Machine-learning estimates, not calculations

{"formula": "Ca(001) on Ta-ended TaN(10−12) (tungsten carbide structure)", "xc": "surrogate r²SCAN+rVV10", "remark": "this method has passed no lab check, and failed one on pairs that react", "work of interfacial separation per unit area [J/m²]": 2.29}
{"formula": "Pd7Se2(10-1)/Zr3Ge(100) junction", "xc": "surrogate r²SCAN+rVV10", "interface separation energy [J/m²]": 4.33}
{"formula": "Im-3m Mo(111) on I-42d CuPN2(100)", "xc": "surrogate r²SCAN+rVV10", "remark": "this method failed a lab check: work of separation", "interface separation energy [J/m²]": 4.16}
{"formula": "Ti5Te4(110)/monoclinic molybdenum dioxide (100) junction", "xc": "surrogate r²SCAN+rVV10", "interface separation energy [J/m²]": 0.94}
{"formula": "tantalum(100)/hafnium monosilicide (210) junction", "xc": "surrogate r²SCAN+rVV10", "interface separation energy [J/m²]": 3.43}
{"formula": "R-3m RbErS2(0001) on R-3m Sr2NI(11-20)", "xc": "surrogate r²SCAN+rVV10", "interface separation energy [J/m²]": 0.32}
{"formula": "F-43m InP(110) on Pa-3 PtAs2(100)", "xc": "surrogate r²SCAN+rVV10", "interface separation energy [J/m²]": 1.45}
{"formula": "PmPo(100)/Mg2PN3(100) junction", "xc": "surrogate r²SCAN+rVV10", "remark": "this method failed a lab check: work of separation", "interface separation energy [J/m²]": 0.74}
{"formula": "R32 Ni3Se2(10-11) on P213 FeSi(110)", "xc": "surrogate r²SCAN+rVV10", "remark": "this method failed a lab check: work of separation", "interface separation energy [J/m²]": 1.82}
{"formula": "C2/m Ni3Sn4(001) on Fm-3m Pd(111)", "xc": "surrogate r²SCAN+rVV10", "interface separation energy [J/m²]": 3.34}
{"formula": "I41/a BaMoO4(001) on Fd-3m ZnAl2O4(110)", "xc": "surrogate r²SCAN+rVV10", "interface separation energy [J/m²]": 0.92}
{"formula": "rhenium(0001)/lanthanum oxide (0001) (A-type sesquioxide structure) interface", "xc": "surrogate r²SCAN+rVV10", "remark": "this method failed a lab check: a work of adhesion's change between two substrates", "work of interfacial separation per unit area [J/m²]": 1.41}
{"formula": "zirconium monosulfide (001)/zinc phosphide (001) junction", "xc": "surrogate r²SCAN+rVV10", "remark": "this method failed a lab check: work of separation", "interface separation energy [J/m²]": 0.52}
{"formula": "P-43m Cu3NbS4(100) on Fd-3m Ca2Ta2O7(100)", "xc": "surrogate r²SCAN+rVV10", "interface separation energy [J/m²]": 1.01}
{"formula": "CuZn(110)/TiO2-terminated barium titanate (001) (cubic perovskite structure) interface", "xc": "surrogate r²SCAN+rVV10", "remark": "this method failed a lab check: a work of adhesion's change between two substrates", "work of interfacial separation per unit area [J/m²]": 1.1}
{"formula": "Fd-3m LaNi2(111) on Fd-3m TiW(100) [bcc (100)]", "xc": "surrogate r²SCAN+rVV10", "interface separation energy [J/m²]": 2.84}